| Crystal | Theory | Result |
|---|---|---|
| R3m NiS(11-20) on Fm-3m NbN(100) | ML-r²SCAN+rVV10 | ΔΦ (NiS relative to NbN) 2.55 eV |
| IrO₂(110) [P4₂/mnm]/MoP(101̄0) [P6̄m2] junction, lattice match 2 | ML-r²SCAN+rVV10 | ΔΦ (IrO₂ relative to MoP) 0.62 eV |
| Ti(0001) [P6₃/mmc]/PtIn₂(111) [Fm3̄m] junction | ML-r²SCAN+rVV10 | ΔΦ (Ti relative to PtIn₂) 0.43 eV |
| TaNi₃(001) [Pmmn]/TiW(110) [Fd3̄m] [bcc (110)] junction, lattice match 4 | ML-r²SCAN+rVV10 | ΔΦ (TaNi₃ relative to TiW) 0.31 eV |
| Co(101̄1) [P6₃/mmc]/PtIn₂(110) [Fm3̄m] junction | ML-r²SCAN+rVV10 | ΔΦ (Co relative to PtIn₂) 0.38 eV |
| W₂B(101) [I4/mcm]/TbMg(100) [Pm3̄m] junction | ML-r²SCAN+rVV10 | ΔΦ (W₂B relative to TbMg) 1.53 eV |
| TaIrTe₄(001) [Pmn2₁]/Ir(100) [Fm3̄m] junction, lattice match 2 | ML-r²SCAN+rVV10 | ΔΦ (TaIrTe₄ relative to Ir) -1.24 eV |
| Mn₂Au(110) [I4/mmm]/Cu(111) [Fm3̄m] junction, lattice match 2 | ML-r²SCAN+rVV10 | ΔΦ (Mn₂Au relative to Cu) -0.32 eV |
| Fd-3m TiW(100) [bcc (100)] on P63/mmc Zr(0001) | ML-r²SCAN+rVV10 | ΔΦ (TiW relative to Zr) -0.50 eV |
| YSi(010) [Cmcm]/Y₄C₅(100) [Pbam] junction | ML-r²SCAN+rVV10 | ΔΦ (YSi relative to Y₄C₅) -1.13 eV |
| Nb₂C(100) [Pnma]/Ti₅Si₃(101̄0) [P6₃/mcm] junction | ML-r²SCAN+rVV10 | ΔΦ (Nb₂C relative to Ti₅Si₃) -0.27 eV |
| P63/mmc Lu(10-10) on C2/m TaSb2(001) | ML-r²SCAN+rVV10 | ΔΦ (Lu relative to TaSb₂) -0.51 eV |